Surrogate-model predictions

Cu(100) on a Na$_4$OI$_2$(001) substrate by ML-r²SCAN+rVV10 (remark: this method failed a lab check: work of separation) -> work of separation 0.47 J m-2
YbHg(110) on a Li$_2$Se(111) substrate by ML-r²SCAN+rVV10 (remark: this method failed a lab check: work of separation) -> work of separation 0.82 J m-2
TaN(11$\bar{2}$0) [P$\bar{6}$m2] on an YCuS$_2$(001) substrate by ML-r²SCAN+rVV10 (remark: this method failed a lab check: work of separation) -> work of separation 1.38 J m-2
PdGe(111) on a Li$_3$N(11$\bar{2}$0) substrate by ML-r²SCAN+rVV10 (remark: this method failed a lab check: work of separation) -> work of separation 2.02 J m-2
La$_{10}$Si$_8$O$_3$(10$\bar{1}$0) on a ZrW$_2$(111) substrate by ML-r²SCAN+rVV10 -> work of separation 3.42 J m-2
β-W(111) on a Nb$_3$Si$_2$(110) substrate by ML-r²SCAN+rVV10 -> work of separation 5.55 J m-2
CuZn(110) on NiSi(210) (MnP structure) by ML-r²SCAN+rVV10 (remark: this method has passed no lab check, and failed one on pairs that react) -> work of separation 2.78 J m-2
NbAs(001) on a Mg$_2$SiO$_4$(100) substrate by ML-r²SCAN+rVV10 (remark: this method failed a lab check: work of separation) -> work of separation 1.37 J m-2
TiTe$_2$(0001) on a CoSn(10$\bar{1}$0) substrate by ML-r²SCAN+rVV10 -> work of separation 1.12 J m-2
TiTc(110) on a ZrN(100) substrate by ML-r²SCAN+rVV10 -> work of separation 3.15 J m-2
NbAu$_2$(11$\bar{2}$0) on a TaN(10$\bar{1}$1) [P$\bar{6}$m2] substrate by ML-r²SCAN+rVV10 -> work of separation 4.31 J m-2
P4/mmm CoPt(001) on Pm-3m ZrIr3(111) by ML-r²SCAN+rVV10 -> work of separation 4.67 J m-2